crystal  functional  predicted bandgap of the first layer [eV]
In$_{0.0625}$Ga$_{0.9375}$N/Al$_{0.125}$Ga$_{0.875}$N heterojunction, coherently strained to (10$\bar{1}$0)-oriented AlN  ML-HSE06 + SOC  3.08
In0.5Ga0.5As0.5625P0.4375/In0.375Al0.625As on GaAs(001)  ML-HSE06 + SOC  1.25
In$_{0.0625}$Ga$_{0.9375}$As$_{0.8125}$P$_{0.1875}$/InAs$_{0.25}$P$_{0.75}$ heterojunction, coherently strained to (001)-oriented InP  ML-HSE06 + SOC  0.71
In$_{0.875}$Ga$_{0.125}$As/Al$_{0.5}$Ga$_{0.5}$As$_{0.4375}$Sb$_{0.5625}$ heterojunction, coherently strained to (001)-oriented InP  ML-HSE06 + SOC  0.362
GaP/Al$_{0.0625}$Ga$_{0.9375}$P heterojunction, coherently strained to (001)-oriented Si  ML-HSE06 + SOC  2.01
GaAs$_{0.75}$Sb$_{0.25}$/Al$_{0.1875}$Ga$_{0.8125}$As heterojunction, coherently strained to (110)-oriented AlAs  ML-HSE06 + SOC  0.94
Ge/In$_{0.1875}$Al$_{0.0625}$Ga$_{0.75}$As heterojunction, coherently strained to (001)-oriented GaAs  ML-HSE06 + SOC  0.72
Zn$_{0.875}$Cd$_{0.125}$Se/Zn$_{0.5625}$Mg$_{0.4375}$S$_{0.125}$Se$_{0.6875}$Te$_{0.1875}$ heterojunction, coherently strained to (001)-oriented Zn$_{0.75}$Cd$_{0.25}$Se  ML-HSE06 + SOC  2.09
Al$_{0.875}$Ga$_{0.125}$As/In$_{0.25}$Al$_{0.125}$Ga$_{0.625}$As$_{0.875}$P$_{0.125}$ heterojunction, coherently strained to (001)-oriented AlAs$_{0.5625}$Sb$_{0.4375}$  ML-HSE06 + SOC  1.61
GaSb/InP0.625Sb0.375 on GaSb(001)  ML-HSE06 + SOC  0.59
InAs$_{0.625}$P$_{0.375}$/GaP$_{0.25}$Sb$_{0.75}$ heterojunction, coherently strained to (001)-oriented Al$_{0.25}$Ga$_{0.75}$As  ML-HSE06 + SOC  0.70
GaP/Al$_{0.25}$Ga$_{0.75}$As$_{0.625}$P$_{0.375}$ heterojunction, coherently strained to (001)-oriented MgS$_{0.875}$Se$_{0.125}$  ML-HSE06 + SOC  1.50
Al$_{0.6875}$Ga$_{0.3125}$N/Al$_{0.5625}$In$_{0.4375}$N heterojunction, coherently strained to (10$\bar{1}$0)-oriented AlN  ML-HSE06 + SOC  4.81
Al0.3125Ga0.6875Sb/AlSb on InAs(001)  ML-HSE06 + SOC  0.98
Si0.0625Ge0.9375/AlAs on Si0.28125Ge0.71875(001)  ML-HSE06 + SOC  0.78
In0.25Ga0.75N/In0.1875Al0.1875Ga0.625N on GaN(0001)  ML-HSE06 + SOC  2.26